# Neural-network predictions (not simulated directly)

We ran an ML model of the study of adsorption in HSE06+D4 (starting from r2SCAN+rVV10's structures) on the (110) Mg32OSe31 surface (P-43m, no. 215) and found that its E_ads(S) from HSE06+D4 is -0.14 eV.